crystal; space group; theory; estimated onset–gap separation (E_onset − E_gap) [eV]
orthorhombic BaB2O4; Cmcm, No. 63; ML-r2SCAN+rVV10 shifted to the HSE06 gap; 0.63
hexagonal niobium molybdenum oxide (Nb2Mo2O11); P63, No. 173; ML-r2SCAN+rVV10 shifted to the HSE06 gap; 0.30
K2CaH3F; Immm; ML-r2SCAN shifted to the HSE06 gap; 0.11
monoclinic Ba3SeS2; C2/c, No. 15; ML-r2SCAN+rVV10 shifted to the HSE06 gap; 0.17